crystal	symmetry	functional	formation energy from the elements [eV atom⁻¹]
Ba2PdSr3	Immm, no. 71	ML-DFT (r2SCAN)	-0.21
GeScY	P-62m, no. 189	ML-DFT (r2SCAN)	-0.81
MnIn3Sb4	P63/mmc	ML-r2SCAN+rVV10	-0.06
Ge2O3Se	C2, no. 5	ML-hybrid DFT (HSE06)	-1.28